a (2 1 -1)-oriented Gd2ZrO5 surface [P2_1/c] was studied in ML-r2SCAN, where its VBM depth below vacuum equals 6.10 eV.
a (0001)-oriented TlScTe2 surface [R-3m] was studied in ML-r2SCAN+rVV10, where its VBM depth below vacuum equals 3.54 eV.
Within ML-r2SCAN, the (100) surface of SrTiF6 [Fm-3m] is found to have a VBM depth below vacuum of 9.53 eV.
The (100) surface of Ba2Ca2Al2Te7 [P1] was studied in ML-r2SCAN, where its VBM depth below vacuum equals 5.10 eV.